Estimates, from a fitted model

Table. ML-estimated Debye θ [K].
TaSbPt: 242
Ge2NiTm: 306
ScC6: 682
Y5Cd24: 231
As0.8P0.2 (R-3m): 271
YbRh0.4Pt1.6: 214
SBr2O: 122
CePd2Co: 235
Sr0.9Ca0.1Rh2 (Fd-3m, #227): 247
RbCa3O9 (P63/mcm, #193): 398
PdTe3: 199
Ce2Al8Co (P4/mmm, #123): 399
Y3Sc5O12: 617
Ce3ReAl7: 310
Ce2FePd2: 175
ZrP0.14As1.26Se0.5: 355
GeSbSn: 206
Nb0.98Ru0.02 (Im-3m, #229): 273
Sr2AlWO6: 519
CaMgRu: 278
CdNi5: 362
LaBRu: 246
Cd2CuO3: 331
EuCu2B2: 322